Surrogate-model predictions

With ML-estimated r²SCAN+rVV10, we obtain for Cmcm BaZnOS(010) on Cmc21 BaZnF4(010) an ideal work of separation of 0.45 J m-2.

With ML-estimated r²SCAN+rVV10, we obtain for MoGe2(101) grown on Ta2Te3(20-1) an ideal work of separation of 1.09 J m-2.

Calculations on YSe(100) grown on SrHfO3(010) with ML-estimated r²SCAN+rVV10 (remark: this method failed a lab check: work of separation) yield an ideal work of separation of 1.45 J m-2.

With ML-estimated r²SCAN+rVV10, we obtain for I4/mcm Hf2Si(001) on Fm-3m Cu(111) an ideal work of separation of 3.72 J m-2.

With ML-estimated r²SCAN+rVV10, we obtain for AlInAs2(100) [zincblende (110)] grown on Pb2ZrTiO6(110) [perovskite (100)] an ideal work of separation of 1.03 J m-2.

Calculations on Ce(111) on ZnGa2O4(001) (spinel structure) with ML-estimated r²SCAN+rVV10 (remark: this method failed a lab check: a work of adhesion's change between two substrates) yield an ideal work of separation of 2.05 J m-2.

With ML-estimated r²SCAN+rVV10, we obtain for Pnnm NiSb2(101) on Pnma Ir2Si(001) an ideal work of separation of 2.25 J m-2.

Calculations on Tl(10-11) grown on MgI2(0001) with ML-estimated r²SCAN+rVV10 (remark: this method failed a lab check: work of separation) yield an ideal work of separation of 0.26 J m-2.

With ML-estimated r²SCAN+rVV10, we obtain for MnPd(110) grown on RbHoS2(0001) (remark: this method failed a lab check: work of separation) an ideal work of separation of 0.35 J m-2.

With ML-estimated r²SCAN+rVV10, we obtain for ZnWO4(111) grown on PbTe(110) an ideal work of separation of 0.48 J m-2.

Calculations on In(001) grown on LiTl(100) with ML-estimated r²SCAN+rVV10 yield an ideal work of separation of 1.36 J m-2.

With ML-estimated r²SCAN+rVV10, we obtain for V(110) grown on Nb5Ge3(110) an ideal work of separation of 4.64 J m-2.

With ML-estimated r²SCAN+rVV10, we obtain for Bi(01-12) grown on NbB(111) an ideal work of separation of 1.93 J m-2.

With ML-estimated r²SCAN+rVV10, we obtain for Hf5Te4(110) grown on TlBiS2(10-14) (remark: this method failed a lab check: work of separation) an ideal work of separation of 0.87 J m-2.

With ML-estimated r²SCAN+rVV10, we obtain for Zn(0001) on MgF2(110) (rutile structure) (remark: this method failed a lab check: a work of adhesion's change between two substrates) an ideal work of separation of 0.34 J m-2.

With ML-estimated r²SCAN+rVV10, we obtain for NdZn(110) grown on Pd5B2(100) an ideal work of separation of 3.11 J m-2.

With ML-estimated r²SCAN+rVV10, we obtain for bcc W(110) grown on Ca4As2O(103) (remark: this method failed a lab check: work of separation) an ideal work of separation of 2.37 J m-2.

Calculations on MgPd(110) grown on Ti5Te4(100) with ML-estimated r²SCAN+rVV10 yield an ideal work of separation of 0.81 J m-2.

Calculations on Hf(10-11) grown on BaS(100) with ML-estimated r²SCAN+rVV10 (remark: this method failed a lab check: work of separation) yield an ideal work of separation of 1.11 J m-2.

With ML-estimated r²SCAN+rVV10, we obtain for Ta2AlC(0001) grown on SbI3(0001) (remark: this method failed a lab check: work of separation) an ideal work of separation of 1.5 J m-2.

With ML-estimated r²SCAN+rVV10, we obtain for Pd3Te2(021) grown on TaN(10-11) (P-6m2) an ideal work of separation of 3.44 J m-2.

Calculations on P63/mcm Y5Ge3(10-10) on Im-3m W(110) with ML-estimated r²SCAN+rVV10 yield an ideal work of separation of 3.58 J m-2.

Calculations on Ti2GaN(10-11) grown on InTe(100) with ML-estimated r²SCAN+rVV10 yield an ideal work of separation of 1.54 J m-2.

Calculations on cubic TaN(100) grown on Bi(01-12) with ML-estimated r²SCAN+rVV10 yield an ideal work of separation of 1.13 J m-2.

With ML-estimated r²SCAN+rVV10, we obtain for TiSb2(101) grown on Ti2InN(10-10) an ideal work of separation of 1.39 J m-2.

Calculations on KZnF3(110) grown on TmOI(001) with ML-estimated r²SCAN+rVV10 yield an ideal work of separation of 0.24 J m-2.

Calculations on Fm-3m Ca(110) on Pm-3m ThTe(110) with ML-estimated r²SCAN+rVV10 yield an ideal work of separation of 1.25 J m-2.

With ML-estimated r²SCAN+rVV10, we obtain for MgAu(110) grown on AuI(001) (remark: this method failed a lab check: work of separation) an ideal work of separation of 0.39 J m-2.

Calculations on CuAl(11-2) grown on NaO(10-10) with ML-estimated r²SCAN+rVV10 (remark: this method failed a lab check: work of separation) yield an ideal work of separation of 1.6 J m-2.

Calculations on FeSi(100) grown on YNiBi(100) with ML-estimated r²SCAN+rVV10 yield an ideal work of separation of 3.09 J m-2.

With ML-estimated r²SCAN+rVV10, we obtain for HgIn(10-14) grown on TmOI(001) (remark: this method failed a lab check: work of separation) an ideal work of separation of 0.42 J m-2.

Calculations on LiTl(111) grown on BaSiF6(11-20) with ML-estimated r²SCAN+rVV10 (remark: this method failed a lab check: work of separation) yield an ideal work of separation of 0.67 J m-2.